Estimates from a network trained on simulations for real and hypothetical materials (not calculations).

formula	symmetry	functional	remark	estimated slope of the minimum direct gap vs. ln(V/V0) [eV]
La2Te4SO14	P-1	ML-r²SCAN+U	-	0.36
RbLiZn2O3	P42/mnm	ML-DFT-r2SCAN	-	-3.50
Cs2NaHoBr6	Fm-3m	ML-r²SCAN+rVV10	4f levels left out	0.47
AgIrGeO4	C2/c	ML-DFT-r2SCAN	-	-2.83